Estimates, from a fitted model

For each compound: ML-estimated band gap [eV]; ML-estimated enthalpy of formation from the elements [eV/atom]; ML-estimated Debye temperature [K]
I-42m SiAg2HgTe4 = 0.8 -0.13 148
KZr$_2$P$_{2.95}$As$_{0.05}$O$_{12}$ (No. 167) = 5.6 -3.02 500
CoI3 = 1.8 -0.26 122
Ca$_4$CoSbO$_8$ = 2.2 -2.64 496
ZnZr$_{0.1}$P$_{0.9}$Se$_3$ = 2.2 -0.48 196
Zn$_{1.02}$Cu$_{2.1}$Si$_{0.616}$Sn$_{0.2}$Ge$_{0.154}$Se$_4$ = 1.6 -0.50 263
AsIn$_{0.08}$Ga$_{0.92}$ = 1.3 -0.40 330
Na$_4$Nb$_2$S$_{11}$ = 2.2 -0.97 250